Surrogate-model predictions

According to ML-estimated r2SCAN+rVV10, orthorhombic Te2SO7(010) with a cubic LaSb(100) overlayer (remark: this method failed a lab check: work of separation) has a work per unit area to separate the interface into two free surfaces of 0.41 J/m2.

According to ML-estimated r2SCAN+rVV10, orthorhombic SrCO3(101) with a TaN(10-11) [P-62m] overlayer (remark: this method failed a lab check: work of separation) has a work per unit area to separate the interface into two free surfaces of 1.42 J/m2.

According to ML-estimated r2SCAN+rVV10, cubic TbN(100) with a cubic ScAl3(110) overlayer (remark: this method failed a lab check: work of separation) has a work per unit area to separate the interface into two free surfaces of 1.7 J/m2.

According to ML-estimated r2SCAN+rVV10, cubic TiIr3(100) with an orthorhombic YGe(001) overlayer has a work per unit area to separate the interface into two free surfaces of 3.77 J/m2.

At the ML-estimated r2SCAN+rVV10 level, Fm-3m Au(111) on F-43m AlAs(111)A (remark: this method failed a lab check: work of separation) shows a work per unit area to separate the interface into two free surfaces of 1.87 J/m2.

At the ML-estimated r2SCAN+rVV10 level, TiO2(110) [P4_2/mnm] with an orthorhombic Li2PdO2(011) overlayer shows a work per unit area to separate the interface into two free surfaces of 0.57 J/m2.

At the ML-estimated r2SCAN+rVV10 level, rhombohedral NaInS2(10-14) with a hexagonal AlB2(0001) overlayer (remark: this method failed a lab check: work of separation) shows a work per unit area to separate the interface into two free surfaces of 0.72 J/m2.

At the ML-estimated r2SCAN+rVV10 level, Fm-3m HfO2(110) on P63/mmc LiNbO2(0001) shows a work per unit area to separate the interface into two free surfaces of 1.73 J/m2.